Rough figures, taken from calculations and perturbed at random

Formula  Symmetry  System  Theory  Remark  Result
3C-silicon carbide  -  pair made of antisite C on the Si sublattice and Al on the Si site  approximate HSE06  Al_Si(0) may not be converged  association energy (> 0 is attractive) for Al_Si^0 + C_Si^0 + h⁺ → (Al_Si-C_Si)^+1 0.72 eV
monoclinic hafnium oxide  P2_1/c, #14  pair made of Mg on the Hf site and La on the Hf site  approximate HSE06  the host may rearrange around La_Hf–Mg_Hf(+2); the host may rearrange around La_Hf–Mg_Hf(0)  ε(+2/0) − Ev 0.33 eV